Rough figures, taken from calculations and perturbed at random

approximate HSE06 run on alpha-quartz SiO2 in P3221, F_O-Sn_Si pair (remark: the host may rearrange around F_O(0)) finished: binding energy (attraction positive) for F_O(0) + Sn_Si(0) → F_O–Sn_Si(0) = 2.54 eV
approximate HSE06 run on monoclinic HfO2 in P21/c, one N atom in an interstitial position adjacent to one S atom in place of a host O atom (remark: S_O–N_i(+5) can rearrange into a lower defect; S_O–N_i(+5) may not be converged; S_O–N_i(+3) can rearrange into a lower defect; S_O–N_i can rearrange into a lower defect; a level of S_O–N_i may be missing) finished: location of ε(+5/+3) above the valence band edge = 1.08 eV